Ia-3 Mg3P2(110) on P3121 GeO2(01-11), fit 2 | ML-r2SCAN+rVV10 with HSE06 band edges | valence band offset Ev(Mg3P2) − Ev(GeO2) 3.38 eV
tetragonal SrHCl (001)/cubic BN (110) heterojunction | ML-r2SCAN+rVV10 with HSE06 band edges | valence band offset Ev(SrHCl) − Ev(BN) 1.04 eV
cubic ZnGa2O4 (100)/tetragonal CuGaS2 (101) heterojunction | ML-r2SCAN+rVV10 with HSE06 band edges | valence band offset Ev(ZnGa2O4) − Ev(CuGaS2) -2.90 eV
tetragonal PbF4 (001)/tetragonal BaTiO3 (100) heterojunction, fit 3 | ML-r2SCAN+rVV10 with HSE06 band edges | valence band offset Ev(PbF4) − Ev(BaTiO3) -2.94 eV
monoclinic BiVO4 (010)/cubic ZnSe (110) heterojunction | ML-r2SCAN+rVV10 with HSE06 band edges | valence band offset Ev(BiVO4) − Ev(ZnSe) -2.00 eV
hexagonal InN (10-10)/tetragonal Bi2O2Se (101) heterojunction | ML-r2SCAN+rVV10 with HSE06 band edges | valence band offset Ev(InN) − Ev(Bi2O2Se) -0.29 eV
cubic GaSb (110)/α-CdP2 (100) heterojunction | ML-r2SCAN+rVV10 with HSE06 band edges | valence band offset Ev(GaSb) − Ev(CdP2) 0.88 eV
orthorhombic Sr3P4 (100)/cubic antiperovskite Ca3PN (110) heterojunction | ML-r2SCAN+rVV10 with HSE06 band edges | valence band offset Ev(Sr3P4) − Ev(Ca3PN) -0.71 eV
cubic CaO (100)/tetragonal GeO2 (100) heterojunction | ML-r2SCAN+rVV10 with HSE06 band edges | valence band offset Ev(CaO) − Ev(GeO2) 3.26 eV
Pnma K2SO4(001) on P4mm BaTiO3(100) | ML-r2SCAN+rVV10 with HSE06 band edges | valence band offset Ev(K2SO4) − Ev(BaTiO3) -1.21 eV
monoclinic TiS3 (10-1)/perovskite CaSnO3 (010) heterojunction | ML-r2SCAN+rVV10 with HSE06 band edges | valence band offset Ev(TiS3) − Ev(CaSnO3) 2.15 eV
tetragonal PrOBr (001)/tetragonal ZnGeP2 (110) heterojunction | ML-r2SCAN+rVV10 with HSE06 band edges (remark: 4f levels left out) | valence band offset Ev(PrOBr) − Ev(ZnGeP2) -2.10 eV
P21/c Pb2O3(100) on R-3m KLaO2(0001) | ML-r2SCAN+rVV10 with HSE06 band edges | valence band offset Ev(Pb2O3) − Ev(KLaO2) -0.44 eV
rhombohedral Sb2Te2Se (0001)/orthorhombic Si2N2O (100) heterojunction, fit 2 | ML-r2SCAN+rVV10 with HSE06 band edges | valence band offset Ev(Sb2Te2Se) − Ev(Si2N2O) 3.27 eV
rhombohedral KLaTe2 (10-14)/cubic Ge (110) heterojunction, fit 3 | ML-r2SCAN+rVV10 with HSE06 band edges | valence band offset Ev(KLaTe2) − Ev(Ge) -1.20 eV
chalcopyrite AgGaTe2 (101)/tetragonal PbTiO3 (100) heterojunction | ML-r2SCAN+rVV10 with HSE06 band edges | valence band offset Ev(AgGaTe2) − Ev(PbTiO3) 1.64 eV
Pnnm FeP2(001) on P63mc InN(10-10) | ML-r2SCAN+rVV10 with HSE06 band edges | valence band offset Ev(FeP2) − Ev(InN) 0.60 eV
tetragonal Cu2ZnGeS4 (001)/Ba2BeAs2 (010) (Ibam) heterojunction | ML-r2SCAN+rVV10 with HSE06 band edges | valence band offset Ev(Cu2ZnGeS4) − Ev(Ba2BeAs2) -1.02 eV
cubic CuI (100)/cubic Li2S (111) heterojunction | ML-r2SCAN+rVV10 with HSE06 band edges | valence band offset Ev(CuI) − Ev(Li2S) 1.17 eV
TiO2 (101) (P4_2/mnm)/hexagonal AcBr3 (10-10) heterojunction | ML-r2SCAN+rVV10 with HSE06 band edges | valence band offset Ev(TiO2) − Ev(AcBr3) -0.23 eV
cubic RbBr (110)/chalcopyrite AgGaTe2 (101) heterojunction | ML-r2SCAN+rVV10 with HSE06 band edges | valence band offset Ev(RbBr) − Ev(AgGaTe2) -2.42 eV
orthorhombic MoO3 (100)/hexagonal WSe2 (0001) heterojunction | ML-r2SCAN+rVV10 with HSE06 band edges | valence band offset Ev(MoO3) − Ev(WSe2) -2.83 eV
cubic NaBr (100)/rhombohedral RbLaSe2 (10-14) heterojunction, fit 2 | ML-r2SCAN+rVV10 with HSE06 band edges | valence band offset Ev(NaBr) − Ev(RbLaSe2) -1.81 eV
sillenite Bi12GeO20 (110)/tetragonal CuInSe2 (110) heterojunction | ML-r2SCAN+rVV10 with HSE06 band edges | valence band offset Ev(Bi12GeO20) − Ev(CuInSe2) -1.69 eV